Estimates for ideal, clean interfaces

P63/mmc Tl(10-11) on Im-3m W(110); ML-predicted r2SCAN+rVV10; work of separation W_sep 2.29 J/m^2
interface between Ta(110) and FeB-type HfSi(111); ML-predicted r2SCAN+rVV10 (remark: this method has passed no lab check, and failed one on pairs that react); work of separation W_sep 3.74 J/m^2